Values estimated by a neural network for real and hypothetical materials:

Formula; Symmetry; Functional; Remark; Result
crystalline Hf3PtC4 on amorphous ZrO2; -; ML-DFT (r2SCAN); "a learned potential made the glass; this method failed a lab check"; effective work function of the metal on the dielectric 4.27 eV
La3Nd3Zn4O13; P21; ML-r2SCAN+U; -; K0 133 GPa